At the ML-HSE06 level, a missing Na atom in monoclinic V2ScNaO7 (space group C2, #5) (remark: further charges may be stable) shows an ε(0/-1) − Ev of 0.75 eV.
According to ML-r²SCAN, In7Si14Pd33W (space group Cmmm) has a formation enthalpy of -0.55 eV per atom.
At the ML-r²SCAN level, the (10-2) surface of La2LuFe4B6C (space group P21/m) shows a surface energy per unit area of 1.71 J m-2.
According to ML-r²SCAN, amorphous As70Ta30 oxide (remark: a learned potential made the glass) has a per-atom formation energy of -2.19 eV per atom.
According to ML-r²SCAN, monoclinic PtNaCsP2 (space group P21/c, #14) has a hole mass of 0.59 m₀.
At the ML-r²SCAN+rVV10 level, strontium orthotitanate (001) on Rb2CaH4(001) (remark: this method failed a lab check) shows an ideal work of separation (W_sep) of 0.50 J m-2.
At the ML-r²SCAN+rVV10 level, orthorhombic CaPoSe2 (space group Pmn21, #31) shows a hole mass of 0.51 m₀.
At the ML-r²SCAN level, PdSb on Cd2SeTe(110) shows a specific interface energy γi of 0.62 J m-2.
According to ML-r²SCAN, rhombohedral CrLaGe8As8 (space group R-3m, #166) has a shear modulus of elasticity of 45.3 GPa.
At the ML-r²SCAN+rVV10 level, triclinic C17H13ClN4O (space group P-1, #2) shows a predicted band-gap energy of 2.67 eV.
At the ML-r²SCAN level, orthorhombic Ga7Zn2Mg (space group Cmmm, #65) shows a shear modulus of elasticity of 13.5 GPa.
According to ML-r²SCAN, the (001) surface of La6Zn2Ga3Fe (space group P4/mmm) has a WF of 3.53 eV.
At the ML-r²SCAN+rVV10 level, trigonal SrCu3CrO12P2 (space group P-3, #147) shows a predicted band-gap energy of 0.73 eV.
At the ML-r²SCAN+rVV10 with HSE06 band edges level, monolayer GaS on ZrC(100) (remark: this method failed a lab check) shows a Schottky barrier height for electrons of 0.35 eV.
According to ML-r²SCAN+rVV10, orthorhombic Bi3ScBa3 (space group Cmce, #64) has a CBM effective mass of 1.30 m₀.
According to ML-r²SCAN, cubic GaIrNb6 (space group Pm-3, #200) has a shear modulus of elasticity of 93 GPa.
At the ML-r²SCAN level, a (110)-oriented surface of monoclinic B2P3N7 (space group C2/c, #15) shows an ionisation energy of 6.81 eV.
According to ML-r²SCAN, a (01-15)-oriented surface of rhombohedral CrHfBiO6 (space group R3, #146) has a surface energy per unit area of 1.05 J m-2.
At the ML-r²SCAN+rVV10 with HSE06 band edges level, a CuZn(110)/Si-ended lanthanum oxyorthosilicate (010) stack shows a Schottky barrier height for electrons of 2.31 eV.
According to ML-r²SCAN, orthorhombic boric oxide (space group Fdd2, #43) has a total (electronic + ionic) dielectric constant of 3.62.
According to ML-r²SCAN, a crystalline hafnium carbide/amorphous silica stack (remark: a learned potential made the glass; this method failed a lab check) has an effective workfunction Φ_eff of 4.30 eV.
At the ML-r²SCAN+rVV10 with HSE06 band edges level, the SmRh(110)/copper aluminum ditelluride (110) contact (remark: this method failed a lab check; 4f levels left out) shows a Schottky barrier height for electrons of 1.09 eV.
At the ML-r²SCAN level, orthorhombic Cu4Nb3Ge4 (space group Immm, #71) shows a formation enthalpy of -0.21 eV per atom.
At the ML model of a dielectric-dependent hybrid + spin-orbit coupling level, the interface of Sr0.5Pb0.5Ti0.25Ge0.75O3 with lead metastannate, (001) orientation, at the in-plane lattice constant of NdAlO3 (remark: this method failed a lab check) shows a valence band lineup (first layer measured from the second layer) of 0.24 eV.